| Formula | Symmetry | Theory | Result |
|---|---|---|---|
| MnGeO₂ | P1 | ML-HSE06, on the structure from r²SCAN+U | electronic dielectric constant 5.45 |
| KVB₂O₆ | Cmc2₁ | ML-HSE06 | electronic dielectric constant 2.85 |
| CaSO₄·H₂O | C2/c | ML-HSE06 | electronic dielectric constant 2.42 |
| K₂LiInF₆ (potassium lithium indium fluoride) | P1̄ | ML-HSE06 | electronic dielectric constant 2.02 |
| Ca₅Al₆Ge₂O₁₈ | Ima2 | ML-r2SCAN | electronic dielectric constant 2.87 |
| AgInGeO₄ | Pm | ML-r2SCAN | electronic dielectric constant 4.01 |
| K₃WN₃ (potassium tungsten nitride) | Cc | ML-r2SCAN | electronic dielectric constant 4.06 |
| TlBSe3 | Cc | ML-r2SCAN | ε_elec from r2SCAN 7.47 |
| Ba₅Ga₄Te₆O₂₃ | R3̄m | ML-r2SCAN | electronic dielectric constant 3.98 |
| Sr₅Se₄S | P3̄c1 | ML-HSE06 | electronic dielectric constant 4.56 |
| CdSb₂S₄ | C2/m | ML-r2SCAN | ε_elec from r2SCAN 8.3 |
| CsGa₂TaO₆ (cesium gallium tantalum oxide) | I4₁/a | ML-HSE06 | electronic dielectric constant 3.00 |
| Mg3Zn2PN5 | Cmc21 | ML-HSE06 | electronic dielectric constant 4.63 |
| K₄TaAg₇Te₈ (potassium tantalum silver telluride) | I4̄ | ML-r2SCAN | ε_elec from r2SCAN 6.99 |
| GeSi₂Te₆ | C2/c | ML-HSE06 | electronic dielectric constant 10.1 |
| Al2Se5S3 | I4/m | ML-HSE06, on the structure from r²SCANh | high-frequency dielectric constant (HSE06) 6.92 |
| Gd₃RuO₇ (gadolinium ruthenium oxide) | C222₁ | ML-HSE06 | electronic dielectric constant 5.08 |
| Pb₂BiTl₃S₈ (lead bismuth thallium sulfide) | P1̄ | ML-r2SCAN | electronic dielectric constant 10.9 |
| Sr2RaO3 | P-3m1 | ML-r2SCAN | electronic dielectric constant 3.70 |
| Li₁₀Lu₅Cu₃Pd₂Br₃₀ | C2/c | ML-r2SCAN | electronic dielectric constant 4.15 |
| Ba₂MoPd₂WO₁₂ | P312 | ML-HSE06 | electronic dielectric constant 4.71 |
| RhAsSe | P2₁3 | ML-r2SCAN | ε_elec from r2SCAN 18.9 |
| Mn7Ge3O20 | Cm | ML-HSE06 | electronic dielectric constant 5.53 |
| BaNa₂MgV₂O₈ | P3̄ | ML-HSE06 | electronic dielectric constant 3.20 |
| Cs4Sr4Hf3In2O16 | P-1 | ML-r²SCAN and HSE06 | electronic dielectric constant 3.42 |
| Hf2SeS3 | C2/m | ML-r²SCAN and r²SCAN+rVV10 | electronic dielectric constant 7.70 |
| Al₂GeSe | Pna2₁ | ML-HSE06 | electronic dielectric constant 9.0 |
| CaAlON | Pca2₁ | ML-r²SCANh | electronic dielectric constant 3.72 |
| CsKAuF₆ (cesium potassium gold fluoride) | Cm | ML-HSE06 | electronic dielectric constant 2.40 |
| Ba₂Ca₂ZrTiTe₈ | P1̄ | ML-HSE06 | electronic dielectric constant 9.7 |
| Mg₂SnO₄ (magnesium tin oxide) | Pbam | ML-r2SCAN | electronic dielectric constant 3.42 |
| BaAsO₃F | P2₁/c | ML-r2SCAN | electronic dielectric constant 2.79 |